Read every value below as a machine-learned estimate of what the stated method would give, not as a calculation or measurement. Some random noise has been added.

The surrogate r2SCAN+rVV10 functional places the separation energy per unit area (after relaxation, impurity kept on the side that minimizes the energy) for an interface holding 1/2 ML of H between Co(0001) and YOF(0001) (rhombohedral oxyfluoride structure) (remark: this method failed a lab check: a work of adhesion's change between two substrates) at 0.4 J/m².
As for the Re(0001)/WO3(010) (monoclinic tungsten trioxide structure) junction incorporating Al at an areal density of 9.0 nm^-2 (remark: not checked against measurements), the relaxed work of separation (cost per unit area of detaching the film, with the impurity on the more favourable face) with surrogate r2SCAN comes out at 1.8 J/m².
In this work, the work of separation for Rh(111) in contact with lithium niobate-type LiNbO3(11-20) across an interface containing O at an areal density of 12.2 nm^-2 (remark: not checked against measurements) at the surrogate r2SCAN level is 0.1 J/m2.
In the case of germanium with Ga substituting for Ge sitting right next to one Hf atom in place of a host Ge atom, the neutral-pair binding energy (positive when the pair is more stable than its separate neutral parts) from surrogate HSE06 is -0.20 eV.
Note on Co occupying one Mo site and an added C atom on top of the layer in adjacent positions in the monolayer MoSe2 lattice (remark: all defects neutral): pair binding energy with surrogate HSE06 is 1.92 eV.
Note on substitutional Mg at an interface site in the TiRh3/Si(001) stack (remark: an idealized interface): segregation energy with surrogate r2SCAN is -3.8 eV.
For the bulk-to-interface transfer energy (dopant energy at the best interface site minus that in the semiconductor) of an extra Hf atom between lattice sites at the Si(111) face beneath a layer of Mg (remark: an idealized interface), surrogate r2SCAN yields -1.18 eV.
For the neutral-pair binding energy (positive when the pair is more stable than its separate neutral parts) for Mn at a site normally held by Hf paired with one Zn atom in place of a host Hf atom at nearest-neighbour distance in HfZrO4, the surrogate HSE06 value is about 1.4 eV.
The interfacial work of separation (both surfaces relaxed, impurity retained by the one that binds it more strongly) for a film of Cr(110) on Pd2Si(10-11) (Fe2P structure) with Cr at an areal density of 9.4 nm^-2 at the interface (remark: this method has passed no lab check, and failed one on pairs that react), according to surrogate r2SCAN+rVV10, is about 3.9 J/m².
Density functional theory with surrogate HSE06 puts the binding energy for Bi at a site normally held by O with interstitial Mo as its nearest neighbour in In2O3 (remark: all defects neutral) at 1.3 eV.
As for a single S interstitial next to the Nb interstitial in SiGe, ordered as zinc blende (the real alloy is random), the defect binding energy (pair and separate parts all uncharged, positive means bound) with surrogate HSE06 comes out at 0.7 eV.
